Properties predicted by machine learning

When C5H8LiClO4 (P1) is calculated with ML-r2SCAN+rVV10 shifted to the HSE06 gap, the Δn(589 nm) is 0.07. We ran ML-r²SCAN on SrTi4Zn2RuRh (Pm-3m) and found that its square root of the mean-square Fermi velocity is 2.7 ×10⁵ m/s. When Li2SiF6 (P321) is calculated with ML-r2SCAN+rVV10, the predicted smallest valence-to-conduction band separation at the same k-point is 8.6 eV. We ran ML-r2SCAN+rVV10 on SrMnS2 (Pnma) and found that its maximum atomic magnetic moment μ_max is 4 μ_B.